Machine-learning estimates, not calculations

{"formula": "film of YH2 (111) (Fm-3m) on BeSe (110) (F-43m)", "xc": "ML-r2SCAN+rVV10", "remark": "this method failed a lab check: work of separation", "work of separation per unit area [J m⁻²]": 0.76}
{"formula": "film of Sb2Te3 (0001) (R-3m) on MgI2 (01-11) (P-3m1)", "xc": "ML-r2SCAN+rVV10", "work of separation per unit area [J m⁻²]": 0.21}
{"formula": "film of Ac (111) (Fm-3m) on NaBr (110) (Fm-3m)", "xc": "ML-r2SCAN+rVV10", "remark": "this method failed a lab check: work of separation", "work of separation per unit area [J m⁻²]": 0.49}
{"formula": "P4/mmm MnPt(001) on I4/mmm Mn2Au(001)", "xc": "ML-r2SCAN+rVV10", "work of separation per unit area [J m⁻²]": 3.19}
{"formula": "film of GaSe (0001) (P-6m2) on La2GeI2 (0001) (R-3m)", "xc": "ML-r2SCAN+rVV10", "work of separation per unit area [J m⁻²]": 0.17}
{"formula": "film of YAg (110) (Pm-3m) on Ti3O (10-10) (P-31c)", "xc": "ML-r2SCAN+rVV10", "work of separation per unit area [J m⁻²]": 2.59}
{"formula": "film of Pd2Si (10-10) (P-62m) on CdAs2O6 (10-11) (P-31m)", "xc": "ML-r2SCAN+rVV10", "remark": "this method failed a lab check: work of separation", "work of separation per unit area [J m⁻²]": 1.67}
{"formula": "Aea2 Si2CN4(100) on P21/m TiS3(001)", "xc": "ML-r2SCAN+rVV10", "work of separation per unit area [J m⁻²]": 0.29}
{"formula": "film of TiSe (10-10) (P6_3/mmc) on W (100) (Im-3m)", "xc": "ML-r2SCAN+rVV10", "work of separation per unit area [J m⁻²]": 3.5}
{"formula": "TiN(001) on ZnWO4(010) (wolframite structure)", "xc": "ML-r2SCAN+rVV10", "remark": "this method failed a lab check: a work of adhesion's change between two substrates", "interface separation energy [J m⁻²]": 0.93}
{"formula": "film of Pt3Si (110) (C2/m) on Hf (10-11) (P6_3/mmc)", "xc": "ML-r2SCAN+rVV10", "work of separation per unit area [J m⁻²]": 5.2}
{"formula": "P-3m1 Ag2F(01-11) on P63/mmc MoSe2(0001)", "xc": "ML-r2SCAN+rVV10", "remark": "this method failed a lab check: work of separation", "work of separation per unit area [J m⁻²]": 0.72}
{"formula": "film of NdHg (100) (Pm-3m) on Y2C (0001) (R-3m)", "xc": "ML-r2SCAN+rVV10", "work of separation per unit area [J m⁻²]": 2.11}
{"formula": "Pnma NiGe(001) on I-42d CuGaSe2(101)", "xc": "ML-r2SCAN+rVV10", "remark": "this method failed a lab check: work of separation", "work of separation per unit area [J m⁻²]": 1.37}
{"formula": "film of ZrSe2 (0001) (P-3m1) on WS2 (0001) (P6_3/mmc)", "xc": "ML-r2SCAN+rVV10", "work of separation per unit area [J m⁻²]": 0.29}
{"formula": "film of ZrB2 (0001) (P6/mmm) on CoSn2 (100) (I4/mcm)", "xc": "ML-r2SCAN+rVV10", "work of separation per unit area [J m⁻²]": 2.94}
{"formula": "Pnma NiGe(001) on P4/mmm K2PdCl4(100)", "xc": "ML-r2SCAN+rVV10", "remark": "this method failed a lab check: work of separation", "work of separation per unit area [J m⁻²]": 0.3}
{"formula": "film of PdGe (101) (Pnma) on Nb2B3 (111) (Cmcm)", "xc": "ML-r2SCAN+rVV10", "work of separation per unit area [J m⁻²]": 2.87}
{"formula": "film of TiTc (100) (Pm-3m) on NiSb2 (101) (Pnnm)", "xc": "ML-r2SCAN+rVV10", "work of separation per unit area [J m⁻²]": 3.18}
{"formula": "P212121 Ag2SiO3(001) on Fm-3m Na2Se(110)", "xc": "ML-r2SCAN+rVV10", "work of separation per unit area [J m⁻²]": 1.45}
{"formula": "film of Mo3Te4 (10-11) (R-3) on Pt (111) (Fm-3m)", "xc": "ML-r2SCAN+rVV10", "work of separation per unit area [J m⁻²]": 1.82}
{"formula": "film of ThGe (100) (Fm-3m) on SrF2 (110) (Fm-3m)", "xc": "ML-r2SCAN+rVV10", "remark": "this method failed a lab check: work of separation", "work of separation per unit area [J m⁻²]": 0.66}
{"formula": "film of ZrH2 (101) (I4/mmm) on Al (100) (Fm-3m)", "xc": "ML-r2SCAN+rVV10", "work of separation per unit area [J m⁻²]": 2.15}
{"formula": "film of Li2S (110) (Fm-3m) on CeO2 (110) (Fm-3m)", "xc": "ML-r2SCAN+rVV10", "work of separation per unit area [J m⁻²]": 1.58}
{"formula": "film of LaVO4 (010) (P2_1/c) on TlInTe2 (110) (I4/mcm)", "xc": "ML-r2SCAN+rVV10", "work of separation per unit area [J m⁻²]": 0.72}
{"formula": "film of TaS2 (0001) (P6_3/mmc) on SrRuO3 (010) (Pnma)", "xc": "ML-r2SCAN+rVV10", "work of separation per unit area [J m⁻²]": 1.13}
{"formula": "Co(0001) on MoC(10−10) (tungsten carbide structure)", "xc": "ML-r2SCAN+rVV10", "remark": "this method has passed no lab check, and failed one on pairs that react", "interface separation energy [J m⁻²]": 4.73}
{"formula": "film of TmTl (111) (Pm-3m) on ZrTe2 (0001) (P-3m1)", "xc": "ML-r2SCAN+rVV10", "work of separation per unit area [J m⁻²]": 1.35}
{"formula": "film of YMg (111) (Pm-3m) on Cr3C (010) (Pnma)", "xc": "ML-r2SCAN+rVV10", "work of separation per unit area [J m⁻²]": 3.51}
{"formula": "Fm-3m NbN(100) on Pnma TiB(101)", "xc": "ML-r2SCAN+rVV10", "work of separation per unit area [J m⁻²]": 3.44}
{"formula": "film of FeAl3Si2 (110) (Pbcn) on Rb2O (111) (Fm-3m)", "xc": "ML-r2SCAN+rVV10", "remark": "this method failed a lab check: work of separation", "work of separation per unit area [J m⁻²]": 0.49}
{"formula": "film of Ta2GaC (0001) (P6_3/mmc) on Ti3Al (10-10) (P6_3/mmc)", "xc": "ML-r2SCAN+rVV10", "work of separation per unit area [J m⁻²]": 4.68}